Machine-learning estimates, not calculations

Compound  Space group  Case  Method  Result
zinc-blende GaAs  -  vacancy on the Ga site beside La in place of one Ga atom  ML-estimated HSE06  binding energy (positive if they attract) (La_Ga(0) + v_Ga(-2) → La_Ga–v_Ga(-2)) 0.52 eV
alpha-quartz SiO2  P3221  Zn_Si-Li_i pair  ML-predicted HSE06  fixed-charge binding energy for Zn_Si(-2) + Li_i(+1) → Zn_Si–Li_i(-1) 2.82 eV
tetragonal SrTiO3  -  C on Sr's site next to Sb on Sr's site  surrogate HSE06  pair binding energy (C_Sr(-2) + Sb_Sr(-1) → C_Sr–Sb_Sr(-3)) 0.98 eV
4H-silicon carbide  #186  vanadium interstitial defect paired with a F-for-C substitution  estimated HSE06 hybrid DFT  pair binding energy ((F_C–vanadium_i)⁺² formed from F_C⁺¹ + vanadium_i⁺¹, energy released on pairing) 1.1 eV